{"formula": "Ca5Au4Ga", "sg": "P4/mmm", "xc": "ML-r2SCAN meta-GGA", "ωp [eV]": 5.84}
{"formula": "Sr2La3Sc7", "sg": "P-62m", "xc": "ML-r2SCAN meta-GGA", "ωp [eV]": 1.64}